## Ca2Cu2S3 (C2/m), interstitial Zr
ML-r2SCAN+rVV10, against HSE06's band edges results
deepest defect transition level, from the nearer of the VBM and CBM: 0.84 eV

## HfZn2O4 (C2/m), point defect Au_i
ML-r2SCAN, against HSE06's band edges results
deepest defect transition level, from the nearer of the VBM and CBM: 1.20 eV